Crystal & Symmetry & System & Method & Adsorption energy of O by HSE06 [eV] \\
\hline
TiFeRh6 intermetallic & P4/mmm & (112) slab & an ML model of the study of adsorption in HSE06 (starting from r2SCAN's structures) & -0.45 \\